This document contains no calculations or measurements, only machine-learned estimates of what each named method would give. Some random noise has been added.

The relaxed separation energy per unit area for an overlayer of Bi(0001) on In2O3(110) (bixbyite structure) with 11.7 atoms of Si per square nanometre at the buried interface (remark: not checked against measurements), according to ML-estimated r2SCAN, is about 0.18 J/m².
With exchange and correlation described by ML-estimated r2SCAN+rVV10, the relaxed interfacial work of separation for the Pt3Sn(111)/CaF2(111) (fluorite structure) stack with 9.0 atoms of Si per square nanometre between the layers (remark: this method failed a lab check: a work of adhesion's change between two substrates) is 0.5 J/m2.
Within ML-estimated r2SCAN, the work of separation for the interface between CoAl(110) and Mo-ended A15-type Mo3Si(001) containing Mn at an areal density of 4.9 nm^-2 (remark: not checked against measurements) comes to 3.8 J/m².
With ML-estimated r2SCAN, the work of separation for the W(110)/rock salt-type HfN(110) boundary decorated with 10.4 atoms of Cl per square nanometre (remark: not checked against measurements) is about 0.73 J/m2.
Estimated relaxed separation energy per unit area for an overlayer of Pd(111) on wurtzite-type ZnO(11-20) with Cl impurities at 4.6e14 cm⁻² at the buried interface (remark: not checked against measurements) (ML-estimated r2SCAN): about 0.15 J/m2.
Result for the interface between W(110) and Pd2Si(0001) (Fe2P structure) containing H at a dose of 1.2e15 cm^-2 (remark: this method has passed no lab check, and failed one on pairs that react), ML-estimated r2SCAN+rVV10 level, interfacial work of separation: about 2.20 J/m².
For the work of adhesion (energy per area to part the interface into relaxed surfaces, leaving the impurity where the energy is lower) of a layer of Ir(111) on a substrate of RuB2(110) (ruthenium diboride structure) with a sheet density of 7.6e14 F atoms per cm² sandwiched between them (remark: not checked against measurements), ML-estimated r2SCAN yields 0.1 J/m2.
The ML-estimated r2SCAN functional places the impurity-modified work of separation for BaO-ended BaZrO3(001) (cubic perovskite structure) coated with Ru(0001), with C at a coverage of 0.59 ML at the boundary (remark: not checked against measurements) at about 1.2 J/m².
Turning to Ba(110)/VC(110) (rock salt structure) with 12.8 atoms of Zr per square nanometre between film and substrate (remark: not checked against measurements), the ML-estimated r2SCAN work of separation after relaxation amounts to 1.3 J/m².
With the ML-estimated r2SCAN+rVV10 functional, the separation energy per unit area (after relaxation, impurity kept on the side that minimizes the energy) for the interface between Ni(001) and LiTaO3(11-20) (lithium niobate structure) containing O at 7.4 atoms per nm² (remark: this method failed a lab check: a work of adhesion's change between two substrates) works out to 1.35 J/m2.
Result for Mo(110) deposited over 1.1e15 atoms/cm² of Cl on aluminium diboride-type ScB2(10-11) (remark: not checked against measurements), ML-estimated r2SCAN level, relaxed work of separation (impurity left on the energetically preferred surface): 0.83 J/m2.
We consider a film of W(110) on Pd2Si(11-21) (Fe2P structure) with O at a coverage of 0.88 ML at the interface (remark: this method has passed no lab check, and failed one on pairs that react), for which the ML-estimated r2SCAN+rVV10 relaxed adhesion energy (work per area to split the interface, minimized over which surface keeps the impurity) is 1.1 J/m².
The ML-estimated r2SCAN functional places the relaxed separation energy per unit area for a film of Zn(0001) on AlF3(11-20) (rhombohedral trifluoride structure) with S at a coverage of 0.79 ML at the interface (remark: not checked against measurements) at 0.12 J/m².
With ML-estimated r2SCAN, the relaxed separation work for a film of Nb(110) on Mo2C(111) (ζ-Fe2N structure) with an amount of C equivalent to 0.38 ML at the interface (remark: not checked against measurements) is 4.0 J/m2.
